Estimates for ideal, clean interfaces

Task: estimate the ML-r2SCAN+rVV10 result for the cubic ZrO2(111)/Cu2ZnSiS4(010) interface.
Answer: work of interfacial separation 0.7 J/m^2

Task: estimate the ML-r2SCAN+rVV10 result for the ScS(100)/WO3(001) interface (remark: this method failed a lab check: work of separation).
Answer: work of interfacial separation 1.4 J/m^2